Machine-learned estimates follow: all values approximate what the named method would give, and none is a calculation or measurement. Some random noise has been added.

The binding energy (neutral pair relative to its separate neutral parts, positive if bound) that surrogate HSE06 assigns to the Nb interstitial directly beside substitutional Pd on the Ge site in Ge (Fd-3m) is 1.9 eV.
Going by surrogate r2SCAN, the interfacial work of separation for the TiAl(101)/ZrO2-ended BaZrO3(001) (cubic perovskite structure) stack with 4.0 P atoms per square nanometre between the layers (remark: not checked against measurements) should be 0.89 J/m2.
The energy of segregation (dopant at the optimal interface site minus dopant in the semiconductor) for the Zr interstitial at an interface site in the PtGe2/Si(110) stack (remark: an idealized interface), according to surrogate r2SCAN, is about -2.7 eV.
Our surrogate HSE06 estimate of the pair binding energy for a complex of a single In vacancy and one vanadium atom in an interstitial position at nearest-neighbour separation in InP (F-43m) (remark: all defects neutral) is 4.31 eV.
